Machine-learning estimates, not calculations

alpha-quartz SiO2 (P3221), Sr on Si's site next to interstitial F
functional: ML-estimated HSE06
E_bind (positive if bound) for Sr(Si)⁰ + Fᵢ⁰ → (Sr(Si)-Fᵢ)⁰: 2.3 eV

2H-moly disulfide, gallium-for-molybdenum substitution complexed with a tin-for-molybdenum substitution (Ga(Mo)–Sn(Mo))
functional: surrogate HSE06
E_bind (positive if bound) for Ga(Mo)¹⁻ + Sn(Mo)¹⁻ → (Ga(Mo)-Sn(Mo))²⁻: -0.01 eV

monoclinic hafnium(IV) oxide (P2₁/c), carbon-for-hafnium substitution complexed with an indium-for-hafnium substitution (C(Hf)–In(Hf))
functional: ML-estimated HSE06
E_bind (positive if bound) for C(Hf)⁴⁻ + In(Hf)¹⁻ → (C(Hf)-In(Hf))⁵⁻: -0.42 eV

monoclinic ZrO2 (P21/c), S on O's site next to interstitial O
functional: ML-predicted HSE06
E_bind (positive if bound) for EF at midgap: 1.28 eV

tetragonal SrTiO3 (I4/mcm), Ta on Ti's site next to a vacancy of Ti
functional: surrogate HSE06
E_bind (positive if bound) for Ta(Ti)¹⁺ + V(Ti)⁰ → (Ta(Ti)-V(Ti))¹⁺: 0.02 eV

rutile titanium(IV) oxide, tungsten-for-titanium substitution complexed with interstitial manganese (W(Ti)–Mnᵢ)
functional: ML-HSE06
E_bind (positive if bound) for Fermi level at the host's own trapped hole's level: -0.27 eV

zincite (zinc monoxide), aluminum-for-zinc substitution complexed with a scandium-for-zinc substitution (Al(Zn)–Sc(Zn))
functional: ML-predicted HSE06
E_bind (positive if bound) for Al(Zn)¹⁺ + Sc(Zn)¹⁺ → (Al(Zn)-Sc(Zn))²⁺: -0.45 eV

cubic indium monophosphide (F4̄3m), aluminum-for-indium substitution complexed with a carbon-for-indium substitution (Al(In)–C(In))
functional: ML-predicted HSE06
E_bind (positive if bound) for EF at midgap: -0.02 eV

zinc-blende SiGe, interstitial chromium complexed with interstitial copper (Crᵢ–Cuᵢ), ordered alloy
functional: ML-estimated HSE06
E_bind (positive if bound) for Crᵢ⁰ + Cuᵢ⁰ → (Crᵢ-Cuᵢ)⁰: 0.87 eV

zinc-blende GaAs (F-43m), O on As's site next to P on Ga's site
functional: surrogate HSE06
E_bind (positive if bound) for neutral pair from neutral constituents: 1.55 eV

beta-Si3N4 (P63/m), Ga on N's site next to Te on N's site
functional: ML-HSE06
E_bind (positive if bound) for Ga(N)¹⁻ + Te(N)¹⁺ → (Ga(N)-Te(N))⁰: 1.28 eV

wurtzite GaN (P63mc), La on Ga's site next to a vacancy of N
functional: ML-HSE06
E_bind (positive if bound) for La(Ga)⁰ + V(N)⁰ → (La(Ga)-V(N))⁰: 1.31 eV